# Surrogate-model predictions for real and hypothetical materials (not simulated directly)

Q: What does ML-r2SCAN give for triclinic Y3NbS7 [P-1, #2]?
A: The electronic permittivity is 9.

Q: What does ML-r2SCAN+rVV10 give for Te0.6Sb0.2In0.2 glass (remark: a learned potential made the glass)?
A: The Young's modulus is 23 GPa.